ML estimates (not calculations).

## SmGdO<sub>2</sub>Te in I4mm, tetragonal, at a temperature of 300 K
ML-DFT-r2SCAN results
lattice thermal diffusivity (D<sub>lat</sub>): 2.8 mm²/s

## Y<sub>4</sub>GeSe<sub>8</sub> in F-43m, cubic, at a temperature of 300 K
ML-DFT-r2SCAN results
lattice thermal diffusivity (D<sub>lat</sub>): 1.4 mm²/s

## PrSI in Pbca, orthorhombic, at a temperature of 300 K
ML-r2SCAN+rVV10 results
lattice thermal diffusivity (D<sub>lat</sub>): 1.0 mm²/s

## Mg<sub>4</sub>Zn<sub>2</sub>Se<sub>3</sub>O<sub>3</sub> in Pmc2<sub>1</sub>, orthorhombic, at a temperature of 300 K
ML-DFT-r2SCAN results
lattice thermal diffusivity (D<sub>lat</sub>): 3.8 mm²/s